Properties predicted by machine learning (not simulated directly):

1. amorphous Nb66Y17Hf17 oxide: ML-r²SCAN with HSE06's shift (remark: a learned potential made the glass; this method failed a lab check) predicted E_g (Tauc) 4.30 eV
2. Hf0.91Sr0.09O0.955N0.637 glass: ML-r²SCAN with HSE06's shift (remark: a learned potential made the glass; this method failed a lab check) predicted E_g (Tauc) 3.42 eV
3. Ge21Sn18Se61 glass: ML-r²SCAN with HSE06's shift (remark: a learned potential made the glass; this method failed a lab check) predicted E_g (Tauc) 1.25 eV
4. 85P2O5-15Ga2O3 glass (mol%): ML-r²SCAN with HSE06's shift (remark: a learned potential made the glass; this method failed a lab check) predicted E_g (Tauc) 6.76 eV
5. amorphous Hf65B26Si9 oxide: ML-r²SCAN with HSE06's shift (remark: a learned potential made the glass; this method failed a lab check) predicted E_g (Tauc) 5.74 eV
6. 38TiO2-31GeO2-26HfO2-5TeO2 glass (mol%): ML-r²SCAN with HSE06's shift (remark: a learned potential made the glass; this method failed a lab check) predicted E_g (Tauc) 4.26 eV
7. amorphous Ge68Ti27Hf5 oxide: ML-r²SCAN with HSE06's shift (remark: a learned potential made the glass; this method failed a lab check) predicted E_g (Tauc) 4.75 eV
8. B0.68Si0.32O1.4N0.173 glass: ML-r²SCAN with HSE06's shift (remark: a learned potential made the glass; this method failed a lab check) predicted E_g (Tauc) 6.05 eV